Crystal & Space group & Theory & Mean electron effective mass [m_e] \\
\hline
Sr8La14Mn7TcO45 & Pm & ML-r²SCAN+U & 4.1 \\